ML-r2SCAN predicts that a (0001) slab of BaLiN (space group P63/mmc) has an ionization energy of 1.7 eV. ML-r2SCAN predicts that a (103) slab of InSc3S6 (space group Pmmn) has an ionization energy of 6.3 eV. ML-r2SCAN+rVV10 gives the (100) surface of Sr8Ca3NiS12 (space group Pnma) an ionization energy of 4.2 eV. ML-r2SCAN gives a (150) slab of Ta2Be2CuN5 (space group C2221) an ionization energy of 4.8 eV.